Surrogate-model predictions

We ran surrogate HSE06 on Al on Si's site next to C on Si's site in zircon-type HfSiO4 and found that its defect-pair binding energy for Al_Si(0) + C_Si(+1) → Al_Si–C_Si(+1) is 0.69 eV.